# Learned estimates of DFT results for possibly hypothetical materials (not first-principles results)

Within ML-r²SCAN with HSE06 band edges, substitutional vanadium on the Sn site in Sn$_{2}$Be$_{12}$O$_{15}$ (space group P3m1, no. 156) (remark: further charges may be stable) is found to have a (+1/0) defect level above the top of the valence band of 1.27 eV.
Within ML-r²SCAN+rVV10 with HSE06 band edges, an O vacancy in C$_{6}$H$_{5}$K$_{2}$RbO$_{7}$ (space group P-1, no. 2) (remark: further charges may be stable) is found to have a (+1/0) defect level above the top of the valence band of 0.98 eV.
Within ML-r²SCAN with HSE06 band edges, substitutional O on the N site in ZrBaN$_{2}$ (space group P4/nmm, no. 129) (remark: further charges may be stable) is found to have a (+1/0) defect level above the top of the valence band of 2.08 eV.
Co on Cu's site in BaCu2GeSe4 (space group P3121) was studied in ML-r²SCAN+rVV10 with HSE06 band edges (remark: further charges may be stable), where its (+1/0) defect level above the top of the valence band equals 0.80 eV.
Within ML-HSE06 hybrid DFT, V on Zn's site in Sr3Zn4Cu2Si6O21 (space group P2/m) (remark: further charges may be stable) is found to have a (+1/0) defect level above the top of the valence band of 2.98 eV.
Within ML-HSE06 hybrid DFT, substitutional P on the Te site in GaInTe$_{2}$ (space group P2$_{1}$/c, no. 14) (remark: further charges may be stable) is found to have a (+1/0) defect level above the top of the valence band of 0.05 eV.
Substitutional Mo on the Re site in ReLi$_{5}$O$_{6}$ (space group C2/m, no. 12) was studied in ML-r²SCAN with HSE06 band edges (remark: further charges may be stable), where its (+1/0) defect level above the top of the valence band equals 1.20 eV.
A Ge vacancy in AcNa$_{4}$GeSb$_{9}$O$_{20}$ (space group Pc, no. 7) was studied in ML-HSE06 hybrid DFT (remark: further charges may be stable), where its (+1/0) defect level above the top of the valence band equals 0.79 eV.
Within ML-r²SCAN with HSE06 band edges, O vacancy in Ca3Ti3Ga2BiO14 (space group C2) (remark: further charges may be stable) is found to have a (+1/0) defect level above the top of the valence band of 1.57 eV.
Within ML-r²SCAN with HSE06 band edges, the Be self-interstitial in Zn$_{4}$BeO$_{5}$ (space group I-4m2, no. 119) (remark: further charges may be stable) is found to have a (+1/0) defect level above the top of the valence band of 3.01 eV.
Within ML-HSE06 hybrid DFT, F on Te's site in RuTe2 (space group Pnnm) (remark: further charges may be stable) is found to have a (+1/0) defect level above the top of the valence band of 0.09 eV.
The Zn self-interstitial in Zn$_{3}$K$_{2}$H$_{8}$ (space group P2$_{1}$/c, no. 14) was studied in ML-r²SCAN with HSE06 band edges (remark: further charges may be stable), where its (+1/0) defect level above the top of the valence band equals 2.36 eV.
Within ML-DD-RSH-CAM, a Cl vacancy in Zn$_{2}$BO$_{3}$Cl (space group P321, no. 150) (remark: further charges may be stable) is found to have a (+1/0) defect level above the top of the valence band of 6.10 eV.
Within ML-HSE06 hybrid DFT, substitutional Ti on the Li site in Al$_{4}$LuLiC$_{4}$ (space group C2/m, no. 12) (remark: further charges may be stable) is found to have a (+1/0) defect level above the top of the valence band of 1.01 eV.
Within ML-r²SCAN with HSE06 band edges, O on P's site in BaSi7P10 (space group P1) (remark: further charges may be stable) is found to have a (+1/0) defect level above the top of the valence band of 1.31 eV.
Within ML-r²SCAN with HSE06 band edges, Zr on La's site in LaScO3 (space group R3c) (remark: further charges may be stable) is found to have a (+1/0) defect level above the top of the valence band of 4.91 eV.